Surrogate-model predictions

{"compound": "zinc-blende ZnSe", "space_group": "F-43m", "system": "fluorine–magnesium complex (F_Se–Mg_Zn)", "method": "estimated HSE06", "association energy (positive if bound) for neutral pair from neutral constituents [eV]": 0.46}
{"compound": "A-type La2O3", "system": "iodine–potassium complex (I_O–K_La)", "method": "estimated HSE06", "association energy (positive if bound) for I_O^{•••} + K_La^{×} → (I_O-K_La)^{•••} [eV]": 1.58}
{"compound": "corundum Al2O3", "space_group": "R-3c", "system": "chromium interstitial migration, +1 charge state", "method": "estimated r²SCAN", "migration barrier [eV]": 3.23}
{"compound": "rutile SnO2", "system": "aluminum–tungsten complex (Al_Sn–W_Sn)", "method": "surrogate HSE06", "association energy (positive if bound) for Fermi energy at mid-gap [eV]": 1.02}